All values below are estimates from a machine-learned model of what the named method would give, not calculations or measurements. Some random noise has been added.

For the bulk-to-interface segregation energy of the Al interstitial sitting between the Sc0.8Y0.2O1.5 film and the Si (001) surface (remark: an idealized interface; a learned potential made the glass), estimated r2SCAN yields about -2.76 eV.
What does estimated r2SCAN give for the interface segregation energy (lowest-energy interface site minus semiconductor bulk site) of an interstitial Na atom at the interface of Ti on Si (110) (remark: an idealized interface)? about -1.99 eV.
Result for an extra Co atom between lattice sites where TaSi2 meets Ge (111) (remark: an idealized interface), estimated r2SCAN level, interface segregation energy (referenced to the dopant inside the semiconductor, negative if the best interface site attracts it): -2.9 eV.
Next is interstitial Pt at the plane of contact between SrSi (relaxed from COD 1538529) and SiGe (110) (remark: an idealized interface), where estimated r2SCAN puts the interfacial segregation energy (energy at the preferred interface site, taking the semiconductor interior as zero) at about -2.8 eV.
With the estimated r2SCAN functional, the bulk-to-interface segregation energy for an interface between Nb3Au2 and Ge (111) containing the N_i defect (remark: an idealized interface) works out to -4.8 eV.
Property: best-site segregation energy (interface minus semiconductor interior); system: Se on a host lattice site where ScNi2Ga meets Si (001) (remark: an idealized interface); estimated r2SCAN value: -1.8 eV.
For the Ta2Ni/Si (001) interface with the Mg_Si substitutional defect (remark: an idealized interface), the estimated r2SCAN dopant segregation energy (positive if the dopant prefers the semiconductor interior to every interface site) is about -3.35 eV.
For reference, the estimated r2SCAN segregation energy (energy change on moving the dopant from inside the semiconductor to its most stable interface site) for the NiSi/Ge (110) heterointerface hosting an extra Au atom between lattice sites (remark: an idealized interface) is about -2.6 eV.
In this work, the bulk-to-interface transfer energy (dopant energy at the best interface site minus that in the semiconductor) for interstitial Hf where Al0.6Hf0.4O1.7 meets SiGe (001) (remark: an idealized interface; a learned potential made the glass) at the estimated r2SCAN level is -4.0 eV.
The estimated r2SCAN functional places the bulk-to-interface transfer energy (dopant energy at the best interface site minus that in the semiconductor) for an extra C atom between lattice sites at the interface that Si (001) forms with Ga (remark: an idealized interface) at -1.81 eV.
Method: estimated r2SCAN; property: interface segregation energy; structure: the N interstitial at the interface between Yb3Ge5 (AlB2 type with ordered vacancies) and Si (111) (remark: an idealized interface); value: -2.4 eV.
